# Learned estimates of DFT results for materials that may not exist

orthorhombic ordered Ba0.25Sr0.75S in Cmmm / ML-r2SCAN with spin–orbit coupling / energy separation of the spin-split conduction bands 0 meV
monoclinic CoTi2Sb in P21/m / ML-r²SCAN / E_coh with spin-orbit coupling 4.5 eV per atom
hexagonal AcSF in P63/mmc / ML-r²SCAN / in-plane electron effective mass m*_ab 0.5 m_e
NiV2O6 in C2/m, at 300 K / ML-r²SCAN / κ_L,c 4 W/(m K)
monoclinic Cu9Fe5O22 in Cc / ML-r2SCAN+U / volume per atom 10.1 Å^3/atom
NaMgZnIO6 in P312 / ML-r2SCAN+U shifted to the HSE06 gap / real part of the refractive index for E ∥ c at 589 nm 1.7
rhombohedral NbScH2 in R-3m / ML-r²SCAN / electronic density of states at the Fermi level N(E_F) 0.28 per eV per atom
trigonal Al4Te15Pt3 in P-3 / ML-r2SCAN+rVV10 / cohesive energy E_c 3.6 eV per atom
trigonal WCrNdO6 in P-31c / ML-r2SCAN+U (remark: 4f levels left out) / predicted volumetric deformation potential of the energy gap 1.6 eV
Y4SiTeSe2 in P2/m / ML-r2SCAN+rVV10 / Im ε_inter at ħω = 1.5 eV 5.7
Sn(NO3)2 in P21/c, at 300 K / ML-r2SCAN+rVV10 / anharmonic phonon linewidth as a percentage of phonon frequency (weighted by heat capacity) 7.1
orthorhombic Al3Pt2Zr in Cmcm / ML-r²SCAN / elastic stiffness constant C12 108 GPa
Ba2InNbTe5 in P21 / ML-r2SCAN+rVV10 / ħω_p,min 0.4 eV
VTiRu2 in Fm-3m / ML-r²SCAN / Fermi-level density of states 0.69 per eV per atom
monoclinic Mn7AuTe16 in C2/m / ML-r2SCAN+rVV10 / largest local moment 3.9 Bohr magnetons
orthorhombic Ga2Mg5La in Amm2 / ML-r²SCAN / A_U 0.9
orthorhombic PtPd4Ag7NiSc4 in Fmmm / ML-r²SCAN / inverse volume compressibility 127 GPa
trigonal NiNpBaO6 in P-31c / ML-r²SCAN / m*_DOS,h 9 m_e
hexagonal Hf3Si3GeAs2 in P-62m / ML-r²SCAN / calculated density 9.0 g/cm^3
Ti4Fe3Ge2Pt27 in P2/m / ML-r²SCAN / luminous transmittance of a 10 nm thick film 11 %
tetragonal OsRuLaO in P4/nmm / ML-r²SCAN / DOS at E_F with SOC 0.55 per eV per atom
cubic BGa3As4 in P-43m, V_Ga, in the growth that favours it most / ML-r2SCAN+rVV10 with HSE06 band edges (remark: further charges may be stable) / charge-state +2 formation energy (E_F at the VB maximum) 3.0 eV
AgScSnS3 in I4/mmm / ML-r2SCAN with spin–orbit coupling / valence-band spin splitting 0.0 meV
tetragonal Ni4Nb9Li21O37 in P4bm / ML-r2SCAN+U / predicted volume deformation potential of the minimum direct band gap 2.4 eV
tetragonal GaZr4N2P in P4/nmm / ML-r²SCAN / average interband ε₂ between 800 and 2500 nm 35
In0.0625Al0.375Ga0.5625Sb/GaSb0.4375As0.5625 heterojunction on In0.25Ga0.75As(001) / ML-HSE06 with spin–orbit coupling / predicted E_g(GaAs0.5625Sb0.4375) 0.8 eV
orthorhombic Y3NO7 in Cmcm / ML-r2SCAN shifted to the HSE06 gap / long-wavelength Δn 0.03
orthorhombic HgCaSiS4 in Ama2 / ML-r2SCAN+rVV10 / density-of-states mass of conduction electrons 0.6 m_e
Cr(110) bonded to PtSi(011) / ML-r2SCAN+rVV10 (remark: this method failed a lab check) / Young contact angle θ_Y 83 °
cubic Ga3LaC in Pm-3m / ML-r²SCAN / specific heat at constant volume at 298 K 0.31 J/(g K)
cubic WSi2O7 in Pa-3 / ML-r2SCAN shifted to the HSE06 gap with spin–orbit coupling / lowest photon energy with direct absorption coefficient α_dir ≥ 10 μm⁻¹ 4.7 eV
monoclinic AlMgGeN3 in P21 / ML-r²SCAN / n 2.1